Rough figures, taken from calculations and perturbed at random

Within approximate HSE06, one C atom in place of a host O atom immediately neighbouring substitutional W on the Hf site in monoclinic HfO2 (remark: C_O–W_Hf can rearrange into a lower defect) is found to have a reaction energy gain for C_O(-2) + W_Hf(0) → C_O–W_Hf(-2) of 0.29 eV.